# Machine-learning estimates for real and hypothetical materials (not calculations)

| compound | symmetry | system | method | remark | result |
|---|---|---|---|---|---|
| monoclinic La6GeSe5 | C2/m, no. 12 | - | ML-r2SCAN+rVV10 | - | shear modulus G 38.4 GPa |
| triclinic PbTi3O8 | P-1, no. 2 | - | ML-DFT (r2SCAN) | - | static εr 42.5 |
| tetragonal Zr3Pd4Bi4 | I-42m, no. 121 | - | ML-DFT (r2SCAN) | - | bulk modulus B0 98 GPa |
| LaIrS3 | Pnma | (111) surface, from the bulk band edges | ML-DFT (r2SCAN) | - | ionization potential (IP) 4.86 eV |
| Zr2O | Pnnm | (110) surface | ML-DFT (r2SCAN) | - | E_vac − EF 3.34 eV |
| orthorhombic Pd3Ge | Pnma, no. 62 | Pd–Ge exchange defect, charge: 0 | ML-DFT (r2SCAN) | - | site-exchange energy for two neighboring atoms 2.20 eV |
| rhombohedral Y8CN3(0001) slab | R-3m, no. 166 | - | ML-DFT (r2SCAN) | - | E_vac − EF 3.96 eV |
| amorphous tin-germanium-selenium (6 at.% Sn, 35 at.% Ge and 59 at.% Se) | - | - | ML-r2SCAN with HSE06's shift | a learned potential made the glass; this method failed a lab check | estimated Tauc-plot optical bandgap 1.24 eV |
| tetragonal Sc2Fe5GaB2(110) slab | P4/mbm, no. 127 | - | ML-DFT (r2SCAN) | - | E_vac − EF 3.76 eV |
| ScSe(100)/hexagonal Si3N4(10-10) interface | - | - | ML-r2SCAN+rVV10 with HSE06 band edges | this method failed a lab check | Ec − EF at the interface 3.21 eV |
| trigonal InSiSe3(11-22) slab | P-31m, no. 162 | - | ML-r2SCAN+rVV10 | - | ionization potential (IP) 5.92 eV |
| orthorhombic Ca2PdO3 | Immm, no. 71 | lithium dopant on a calcium site (Li_Ca) | ML-hybrid DFT (HSE06) | further charges may be stable | (0/−) thermodynamic transition level above the valence band edge 0.24 eV |
| Ni8RuSe8 | Fm-3m | (110) surface | ML-DFT (r2SCAN) | - | E_vac − EF 4.95 eV |
| amorphous Si66Nb19Al15 oxide | - | - | ML-DFT (r2SCAN) | a learned potential made the glass | DC dielectric constant 5.60 |
| interface between TaRh3 and InP(100) | - | - | ML-r2SCAN with HSE06 band edges | this method failed a lab check | Ec − EF at the interface 0.44 eV |
| monoclinic Zr2ZnSi2 | C2/m, no. 12 | - | ML-DFT (r2SCAN) | - | plasma frequency 2.19 eV |
| amorphous Ge19S61P20 | - | - | ML-r2SCAN+D3 | a learned potential made the glass | estimated E_gap (excl. tail states) 2.33 eV |
| HfRuIrIn | Amm2 | - | ML-DFT (r2SCAN) | - | plasma frequency 2.22 eV |
| Ba4Nd4O11 | P21 | - | ML-DFT (r2SCAN) | - | heat of formation -3.15 eV atom⁻¹ |
| Fm-3m Au(111) on Fd-3m ZnAl2O4(110) | - | - | ML-r2SCAN+rVV10 with HSE06 band edges | this method failed a lab check | Ec − EF at the interface 2.76 eV |
| a-Sr19.5Ti17.9Hf2.4O60.2 | - | - | ML-DFT (r2SCAN) | a learned potential made the glass | DC dielectric constant 16.0 |
| KCl(110) on top of BaSnO3(100), coincidence cell 2 | - | - | ML-r2SCAN+rVV10 with HSE06 band edges | - | VBM of the film relative to the substrate -0.76 eV |
| SrIn2Si2 | Cmcm | - | ML-DFT (r2SCAN) | - | estimated bandgap 0.00 eV |
| ScVO4(100) on top of cubic C(110), coincidence cell 2 | - | - | ML-r2SCAN+rVV10 with HSE06 band edges | - | VBM of the film relative to the substrate -2.00 eV |